The following values are all machine-learning estimates of the named functional's results, rather than calculations or measurements. Some random noise has been added.

According to ML-HSE06, the pairing energy (positive if bound) for neutral defects for a pair made of a hydrogen interstitial and a nitrogen dopant on a silicon site (Hᵢ–N(Si)) in zinc-blende SiGe (alloy in an ordered configuration) equals about 2.0 eV.
For the pair binding energy (> 0 is attractive) for neutral pair from neutral constituents for the arsenic-molybdenum pair (As_Ge–Mo_Ge) in diamond-cubic germanium, the ML-HSE06 value is about 1.4 eV.
What does ML-HSE06 give for the binding energy (positive if they attract) (between neutral defects) of a Ta–B defect pair (Ta_Si–B_i) in diamond cubic Si (Fd-3m)? 2.23 eV.
The ML-HSE06 data give the binding energy Eb (positive if bound) for neutral defects for Cu on Si's site next to interstitial Zn in diamond cubic Si (Fd-3m) as 2.41 eV.
Method: ML-HSE06; property: complex binding energy for neutral defects (isolated defects minus complex); structure: the La_{Si}-Cu_{i} associate in zincblende Si0.5Ge0.5 (an ordered alloy); value: 2.2 eV.
Our ML-HSE06 estimate of the binding energy (neutral pair from neutral constituents, > 0 is attractive) for the platinum-oxygen pair (Pt_{i}–O_{Ge}) in zinc-blende SiGe (ordered alloy structure) is 2.7 eV.
ML-HSE06 predicts the incremental interstitial binding energy for the Li interstitial bound to the N3V cluster in diamond cubic Si (remark: all defects neutral) to be 2.0 eV.
Going by ML-HSE06, the complex binding energy (neutral defects, energy released on pairing) for Mo on Si's site next to Ni on Si's site in diamond cubic Si (Fd-3m) should be 0.9 eV.
In the case of a phosphorus-for-germanium substitution adjacent to a sodium interstitial in zincblende SiGe (ordered alloy structure), the binding energy (neutral pair from neutral constituents, isolated defects minus complex) from ML-HSE06 is 0.3 eV.
What does ML-HSE06 give for the binding energy Eb (neutral defects, positive means attraction) of a V_{Si}-Zr_{i} pair in Si? about 3.2 eV.
For the sequential binding energy (energy with which the preformed neutral cluster holds one further neutral interstitial) of one Zn atom in an interstitial position trapped by the As3V cluster in germanium (Ge), ML-HSE06 yields 3.65 eV.
Modelling diamond cubic Si (Fd-3m) containing the Fe_i defect attached to a cluster of two Ge substituted next to a vacancy with ML-HSE06, one finds that the trapping energy (energy released when the neutral cluster binds one more neutral interstitial) is 3.93 eV.
Entry for Re on Ge's site next to interstitial Zr in diamond-cubic Ge (Fd-3m): ML-HSE06 Eb for neutral defects (> 0 is attractive) = 2.1 eV.
For a system consisting of the In-C pair (In_Ge–Cᵢ) in α-Ge, the ML-HSE06 association energy (neutral pair from neutral constituents, energy released on pairing) is 1.0 eV.
For reference, the ML-HSE06 capture energy (drop in energy on adding one neutral interstitial to the neutral cluster) for a single Ru interstitial trapped by the Te4V complex in Ge is about 1.4 eV.
